# Neural-network predictions

When Pd6OF11 (Cm) is calculated with ML-DFT-HSE06, the optical permittivity ε_opt is 4.83.
When CaSb2PbF10 (Ibca) is calculated with ML-DFT-r2SCAN, the ε_elec from r2SCAN is 2.74.
When Na2AgAl3Ge3O12 (P3) is calculated with ML-DFT-r2SCAN, the ε_elec from r2SCAN is 2.75.
When triclinic Li5MnO4 (P-1) is calculated with ML-DFT-HSE06, the optical permittivity ε_opt is 3.34.
We ran ML-DFT-r2SCAN on Y4Ti3O12 (P1) and found that its ε_elec from r2SCAN is 4.72.
We ran ML-DFT-HSE06 on triclinic AlIn2CoH6 (P1) and found that its optical permittivity ε_opt is 7.72.
When monoclinic Hf2Se3S3 (Pm) is calculated with ML-DFT-HSE06, the optical permittivity ε_opt is 7.29.
When hexagonal LiCa2Mg2GaN4 (P63mc) is calculated with ML-DFT-r2SCAN, the ε_elec from r2SCAN is 5.29.
We ran ML-DFT-HSE06 on monoclinic Y3Si2S8I (C2/c) and found that its optical permittivity ε_opt is 5.55.
When triclinic SiOCl2 (P-1) is calculated with ML-PBE0, the optical permittivity ε_opt is 2.29.
When cubic Mg3P2 (I213) is calculated with ML-DFT-r2SCAN, the ε_elec from r2SCAN is 6.90.
When monoclinic Ba3NpO6 (P21/c) is calculated with ML-r²SCAN and PBEsol+U, the optical permittivity ε_opt is 4.36.
When Ca2ZnSnAs2P2 (C2) is calculated with ML-r²SCAN and r²SCAN+rVV10, the optical permittivity ε_opt is 12.1.
We ran ML-r²SCAN+U and HSE06 on Ca2MnGe2O7 (P-1) and found that its optical permittivity ε_opt is 3.12.
When orthorhombic BaSiSeS2 (Pnma) is calculated with ML-DFT-r2SCAN, the ε_elec from r2SCAN is 4.83.
When orthorhombic CaHo2S4 (Pnma) is calculated with ML-DFT-r2SCAN, the optical permittivity ε_opt is 5.62.
We ran ML-r²SCAN+U and PBEsol+U on rhombohedral CaSn2O5 (R-3) and found that its optical permittivity ε_opt is 3.69.
We ran ML-DFT-r2SCAN on orthorhombic Ba2TmGaSe5 (Pmc21) and found that its optical permittivity ε_opt is 5.92.
When orthorhombic SiIrSe (Pbca) is calculated with ML-DFT-r2SCAN, the ε_elec from r2SCAN is 14.7.
We ran ML-DFT-r2SCAN on rhombohedral MgGa2GeS6 (R3) and found that its optical permittivity ε_opt is 6.54.
We ran ML-DFT-HSE06 on orthorhombic Bi2PdO5 (Cmc21) and found that its optical permittivity ε_opt is 7.11.
We ran ML-DFT-r2SCAN on orthorhombic ZnSnP2 (Pna21) and found that its optical permittivity ε_opt is 10.3.
When tetragonal SrAg2(SiO3)2 (I4/mcm) is calculated with ML-DFT-HSE06, the optical permittivity ε_opt is 3.15.
When triclinic Ti2SN2 (P1) is calculated with ML-DFT-r2SCAN, the ε_elec from r2SCAN is 13.2.
When SrTiF6 (P2/c) is calculated with ML-DFT-HSE06, the optical permittivity ε_opt is 2.35.
When monoclinic La2Y3Au15S15 (P2/c) is calculated with ML-DFT-r2SCAN, the ε_elec from r2SCAN is 7.59.
We ran ML-DFT-r2SCAN on triclinic Mg4AgPt2F16 (P-1) and found that its optical permittivity ε_opt is 2.94.
We ran ML-r²SCAN+U and HSE06 on GaTiF6 (P-1) and found that its optical permittivity ε_opt is 2.21.
We ran ML-DFT-HSE06 on tetragonal CdFeTi2O6 (P42/nmc) and found that its optical permittivity ε_opt is 5.60.
When cubic Sr4Al6O12(SO4) (I-43m) is calculated with ML-DFT-HSE06, the optical permittivity ε_opt is 2.41.
When tetragonal CsNa7Fe4Ge4S16 (I-4) is calculated with ML-DFT-HSE06, the optical permittivity ε_opt is 4.38.
We ran ML-r²SCAN+rVV10 and HSE06 on trigonal KAgGeF6 (P312) and found that its optical permittivity ε_opt is 1.96.